La2Zr2O7 pyrochlore, lanthanum-site magnesium (Mg_La) by ML-r²SCAN with HSE06 band edges (remark: further charges may be stable) => transition level above valence band (0/-1) 0.82 eV
MgBi6V4O20 (space group P-1), V on Bi's site by ML-r²SCAN with HSE06 band edges (remark: further charges may be stable) => transition level above valence band (0/-1) 3.19 eV